- Hf9H11Cd2NO13 (P-1, triclinic), (001) slab: ML-r2SCAN+rVV10 surface energy 0.8 J/m²
- Cd on amorphous Al2O3: ML-DFT-r2SCAN (remark: a learned potential made the glass) unrelaxed work of separation 0.4 J/m²
- Sr6La2Al4O15 (P2/c, monoclinic), (101) slab: an ML model of the study of adsorption in HSE06+D4 (starting from r2SCAN+rVV10's structures) adsorption energy of CO by HSE06+D4 -1.0 eV
- amorphous Si87Pt13 oxide: ML-DFT-r2SCAN (remark: a learned potential made the glass) predicted gap with tail states 4.0 eV
- La2N2Se (C2/c, monoclinic): ML-DFT-HSE06 predicted band gap 1.3 eV
- Bi2O2(SO4) (C2/c, monoclinic), H at an interstitial site (H_i): an ML model of the study of a defect (r2SCAN+rVV10, against HSE06's band edges) (remark: further charges may be stable) defect's formation energy in mid-gap, under the growth that favours it 0.7 eV
- ZrGePb (P4/nmm, tetragonal), neutral vacant Ge site (VGe), Ge-rich growth conditions: ML-DFT-r2SCAN formation energy 1.6 eV
- melt-quenched amorphous SiO2-Ta2O5-P2O5 (molar ratio 87.6:8.4:3.9): ML-r2SCAN+rVV10 (remark: a learned potential made the glass) density 3.0 g/cm³
- ZrTi7Ge8Ru8O48 (Cmm2, orthorhombic): ML-DFT-r2SCAN formation energy -2.1 eV per atom
- Tl2TiO5 (Pnma, orthorhombic), Ti-on-Tl antisite defect (TiTl): ML-r2SCAN with HSE06 band edges (remark: further charges may be stable) transition level above valence band (+1/0) 2.0 eV
- Ca5Ge2N6 (P2_12_12_1, orthorhombic): ML-TASK predicted band gap 3.6 eV
- β-Al0.5Ga1.5O3/β-Al0.25In0.25Ga1.5O3 (substrate: β-Al0.75Ga1.25O3(010)): an ML model of a dielectric-dependent hybrid+SOC (remark: this method failed a lab check) hole barrier from the first layer into the second 0.0 eV
- Al3Fe3O7 (P2_1, monoclinic): ML-DFT-HSE06 electronic permittivity 3.9
- La6MgSn2S14 (P3, trigonal): ML-DFT-r2SCAN mean electron effective mass 1.8 electron masses
- monolayer BiOCl on TaC(100): ML-r2SCAN+rVV10 with HSE06 band edges (remark: this method failed a lab check) electron barrier -0.5 eV
- CrSeBr (C2/m, monoclinic): ML-r2SCAN+rVV10 shear modulus 20 GPa